Estimated by a model fitted to DFT

Crystal  Space group  Case  Method  Binding energy of the complex (N_O••• + Feᵢ••• -> (N_O–Feᵢ)••••••, energy released on pairing) [eV]
HfO2  Pca21  N on O's site next to interstitial Fe  surrogate HSE06  -0.94